Machine-learning estimates for real and hypothetical materials (not calculations).

When NaF(100) (Fm-3m)/GaSb(110) (F-43m) is calculated with ML-r²SCAN+rVV10, the shortest interfacial contact distance is 2.45 Å.